Estimates for ideal, clean interfaces

Q: What does ML-predicted r2SCAN+rVV10 give for Ag(111) on top of BaO-terminated cubic perovskite-structured BaTiO<sub>3</sub>(001) (remark: this method failed a lab check: a work of adhesion's change between two substrates)?
A: The work of interfacial separation per unit area is 0.61 J/m2.

Task: estimate the ML-predicted r2SCAN+rVV10 result for a film of monoclinic HfO<sub>2</sub>(10-1) on orthorhombic Ag<sub>3</sub>AsS<sub>4</sub>(010).
Answer: interface separation energy 0.62 J/m2

Q: What does ML-predicted r2SCAN+rVV10 give for Im-3m Na(110) on Fm-3m PtSn2(111)?
A: The interface separation energy is 1.25 J/m2.

Q: What does ML-predicted r2SCAN+rVV10 give for P63/mmc Ti2AlC(0001) on R-3m Bi2Te2Se(0001) (remark: this method failed a lab check: work of separation)?
A: The interface separation energy is 2.4 J/m2.

Q: What does ML-predicted r2SCAN+rVV10 give for a film of hexagonal LaCu<sub>2</sub>(10-10) on cubic TmAu(100)?
A: The interface separation energy is 2.84 J/m2.

Q: What does ML-predicted r2SCAN+rVV10 give for a film of orthorhombic TiGe<sub>2</sub>(010) on α-Ga(001)?
A: The interface separation energy is 1.51 J/m2.

Task: estimate the ML-predicted r2SCAN+rVV10 result for P4/mbm Ta3B2(100) on P63/mmc Zn(0001).
Answer: interface separation energy 3.07 J/m2

Q: What does ML-predicted r2SCAN+rVV10 give for a film of trigonal Co<sub>2</sub>AlSi<sub>2</sub>(11-20) on CsCl-type NdZn(100)?
A: The interface separation energy is 2.8 J/m2.

Q: What does ML-predicted r2SCAN+rVV10 give for a film of perovskite Ti<sub>3</sub>AlC(111) on cubic Mg<sub>3</sub>NF<sub>3</sub>(100) (remark: this method failed a lab check: work of separation)?
A: The interface separation energy is 1.29 J/m2.

Q: What does ML-predicted r2SCAN+rVV10 give for a film of tetragonal CoSn<sub>2</sub>(100) on Td-WTe<sub>2</sub>(001)?
A: The interface separation energy is 0.46 J/m2.

Task: estimate the ML-predicted r2SCAN+rVV10 result for a film of orthorhombic LaAsTe(101) on tetragonal Cu<sub>2</sub>CdSnS<sub>4</sub>(001).
Answer: interface separation energy 0.51 J/m2

Task: estimate the ML-predicted r2SCAN+rVV10 result for a film of cubic LaB<sub>6</sub>(111) on loellingite FeAs<sub>2</sub>(001) (remark: this method failed a lab check: work of separation).
Answer: interface separation energy 1.9 J/m2

Q: What does ML-predicted r2SCAN+rVV10 give for a film of tetragonal MoSi<sub>2</sub>(001) on cubic Cu<sub>3</sub>Au(100)?
A: The interface separation energy is 3.8 J/m2.

Q: What does ML-predicted r2SCAN+rVV10 give for P-421c Pd4S(110) on C2/c SrGeO3(11-1) (remark: this method failed a lab check: work of separation)?
A: The interface separation energy is 0.99 J/m2.

Q: What does ML-predicted r2SCAN+rVV10 give for Y(0001) on top of anti-rutile-structured Ti<sub>2</sub>N(101) (remark: this method has passed no lab check, and failed one on pairs that react)?
A: The work of interfacial separation per unit area is 2.63 J/m2.

Task: estimate the ML-predicted r2SCAN+rVV10 result for a film of L12 VIr<sub>3</sub>(111) on hexagonal Pd<sub>2</sub>Si(11-21).
Answer: interface separation energy 4.2 J/m2

Task: estimate the ML-predicted r2SCAN+rVV10 result for a film of cubic LaH<sub>2</sub>(111) on tetragonal HfO<sub>2</sub>(100) (remark: this method failed a lab check: work of separation).
Answer: interface separation energy 1.64 J/m2

Q: What does ML-predicted r2SCAN+rVV10 give for Pnma LaYO3(110) on Pnma CaH2(001)?
A: The interface separation energy is 1.19 J/m2.

Q: What does ML-predicted r2SCAN+rVV10 give for a film of tetragonal MoSi<sub>2</sub>(001) on monoclinic Pt<sub>3</sub>Si(10-1)?
A: The interface separation energy is 3.45 J/m2.

Task: estimate the ML-predicted r2SCAN+rVV10 result for RuAl(110) on top of CrB-structured NbB(010) (remark: this method has passed no lab check, and failed one on pairs that react).
Answer: work of interfacial separation per unit area 4.52 J/m2

Task: estimate the ML-predicted r2SCAN+rVV10 result for a film of α-Ti<sub>3</sub>AlC<sub>2</sub>(0001) on cubic LaPd<sub>3</sub>(111).
Answer: interface separation energy 3.8 J/m2

Task: estimate the ML-predicted r2SCAN+rVV10 result for a film of orthorhombic RuAs<sub>2</sub>(001) on hexagonal MoS<sub>2</sub>(0001).
Answer: interface separation energy 0.85 J/m2

Q: What does ML-predicted r2SCAN+rVV10 give for a film of tetragonal Pd<sub>4</sub>S(110) on anti-ThCr2Si2-type Gd<sub>2</sub>BiO<sub>2</sub>(101)?
A: The interface separation energy is 2.44 J/m2.

Task: estimate the ML-predicted r2SCAN+rVV10 result for a film of tetragonal PtS(100) on orthorhombic CaCl<sub>2</sub>(100).
Answer: interface separation energy 0.5 J/m2